# Output of a DFT surrogate for known or invented materials

La4Au3Sr3 in No. 220 | ML-r2SCAN+rVV10 | vibrational free energy at 100 K: 1.9 meV per atom
LaTiVSe4 in Cm | ML-DFT (r2SCAN) | vibrational free energy at 100 K: 23.4 meV per atom
K4GeO4 (potassium orthogermanate) in No. 2 | ML-DFT (r2SCAN) | vibrational free energy at 100 K: 44.0 meV per atom
KInO2 in R-3 | ML-DFT (r2SCAN) | vibrational free energy at 100 K: 48.1 meV per atom